formula & space group & case & method & remark & result \\
\hline
tetragonal MgZr$_{3}$Cd$_{3}$Ga$_{4}$Ag$_{9}$ & #123 & - & ML-r2SCAN meta-GGA & - & figure of merit ρλ along the optimal transport axis 13.7 ×10⁻¹⁶ Ω m² \\
triclinic B$_{22}$H$_{24}$Mn$_{2}$N$_{6}$O$_{14}$ & #2 & - & ML-HSE06 hybrid DFT & - & estimated band gap with SOC 4.87 eV \\
hexagonal RbRa(CO$_{3}$)F & #187 & - & ML-r2SCAN meta-GGA & - & effective g$_{33}$ along the optimum direction 33 mV m/N \\
triclinic Sr$_{2}$InNbN$_{4}$ & #2 & - & ML-HSE06 hybrid DFT & - & estimated band gap with SOC 3.10 eV \\
rhombohedral YLiS$_{2}$ & #166 & - & ML-r2SCAN+rVV10 & - & mean atomic volume 19.9 A^3/atom \\
tetragonal Ga$_{3}$Ta & #123 & - & ML-r2SCAN meta-GGA & - & ZPVE 28.2 meV per atom \\
orthorhombic NbPd$_{5}$Zn$_{2}$ & #55 & - & ML-r2SCAN meta-GGA & - & density 10.6 g/cc \\
Sr3Y2P4 & Cmcm & - & ML-r2SCAN shifted to the HSE06 gap & - & real refractive index (589 nm) 3.40 \\
Ta5Cr4Ir & P4/mmm & - & ML-r2SCAN meta-GGA & - & lowest principal unscreened plasma frequency 2.84 eV \\
trigonal CaAcSiI$_{3}$ & #164 & - & ML-r2SCAN meta-GGA & - & mean atomic volume 40.6 A^3/atom \\
Ba2SrCo6Si9 & P21 & - & ML-r2SCAN meta-GGA & - & DOS at E$_{F}$ 0.326 per eV per atom \\
trigonal LiMgCrF$_{6}$ & #163 & - & ML-HSE06 hybrid DFT & - & birefringence 0.016 \\
triclinic La$_{2}$TiNbPtO$_{9}$ & #2 & N substituting for O & ML-r2SCAN with HSE06 band edges & further charges may be stable & E$_{c}$ − ε(-/0) 1.50 eV \\
tetragonal BaSbGe$_{3}$ & #107 & - & ML-r2SCAN meta-GGA & - & R at λ = 633 nm 54.3 % \\
orthorhombic CrAu$_{14}$Hf & #38 & - & ML-r2SCAN meta-GGA & - & electron spin polarisation at ε$_{F}$ 3 % \\
tetragonal SrCl$_{2}$ & #85 & temperature: 300 K & ML-r2SCAN+rVV10 & - & median speed of heat-carrying phonons 2.07 km s⁻¹ \\